Formula & Symmetry & Method & G-modulus [GPa] \\
\hline
SrP$_5$N$_3$O$_9$ & P$\bar{1}$ & ML-r2SCAN meta-GGA & 38.8 \\
CsHf4S8 & R-3m & ML-r2SCAN+rVV10 & 18.4 \\
VGeSe & P4/nmm & ML-r2SCAN meta-GGA & 29.2 \\
Hf$_2$Te$_{11}$ & C2/m & ML-r2SCAN+D4 & 11.4 \\
Cs$_4$HgCdSn$_2$ & Pmma & ML-r2SCAN+rVV10 & 6.5 \\
Mn$_8$CuIr$_{12}$Pd$_7$ & I4/mmm & ML-r2SCAN meta-GGA & 114 \\
KMn$_2$As$_2$ & I4/m & ML-r2SCAN meta-GGA & 16.3 \\
Ag3Tm3S8 & R-3m & ML-r2SCAN meta-GGA & 14.2 \\
FrK2Ag3Bi2 & P-1 & ML-r2SCAN+rVV10 & 8.6 \\
NbGa$_{12}$Pd$_2$O$_9$ & R$\bar{3}$m & ML-r2SCAN meta-GGA & 52 \\
La$_2$Sn$_2$Ga & C2/m & ML-r2SCAN meta-GGA & 32.2 \\
TlHfSb & P4/nmm & ML-r2SCAN meta-GGA & 19.2 \\